These calculated values have been blurred a little, so none is exact.

Evaluating the conduction band offset E_c(Al0.875Ga0.125As) − E_c(AlP0.6875Sb0.3125) for the AlP1−xSbx (x = 0.3125)/AlxGa1−xAs (x = 0.875) interface, (001) orientation, at the in-plane lattice constant of AlAs0.5P0.5 with approximate HSE06+SOC gives 0.2 eV.
Approximate DFT-r2SCAN | F on O's site next to Ge on In's site in bixbyite In2O3 (Ia-3) | lowest energy found at a separation of 4.3 Å relative to the nearest-neighbor pair (charge state +2) | about 0.42 eV
For reference, the approximate HSE06+SOC conduction band offset E_c(In0.125Al0.875As) − E_c(Al0.375Ga0.625As) for the AlxGa1−xAs (x = 0.375)/InxAl1−xAs (x = 0.125) interface, (001) orientation, at the in-plane lattice constant of GaAs is about -0.6 eV.
Note on diffusion of the Co_Nb-Vac_Nb complex in Nb: single-vacancy formation energy with approximate DFT-r2SCAN is about 2.6 eV.
In this work, the ε(+1/0) − E_v for the tantalum-scandium pair (Ta_Hf–Sc_Hf) in ordered Hf0.5Zr0.5O2 (#7, ordered mixed crystal) at the approximate DFT-HSE06 level is 0.61 eV.
For the complex binding energy (> 0 is attractive) for neutral pair from neutral constituents for the carbon-boron pair (C_Si–B_Ge) in zinc-blende Si0.5Ge0.5 (ordered mixed crystal) (remark: B_Ge–C_Si(-1) can rearrange into a lower defect; C_Si(0) can rearrange into a lower defect), the approximate DFT-HSE06 value is -1.1 eV.
Going by approximate DFT-HSE06, the metastable E_c − ε(0/-1) for the magnesium-lanthanum pair (Mg_Ti–La_Sr) in tetragonal TiSrO3 (remark: sensitive to the host's soft mode; the perfect host can distort, which the reference lacks) should be about 2.5 eV.
We consider WSi2N4 on MoSeS, for which the approximate r2SCAN+rVV10 with HSE06 band edges conduction band offset E_c(WSi2N4) − E_c(MoSeS) is about 2.2 eV.
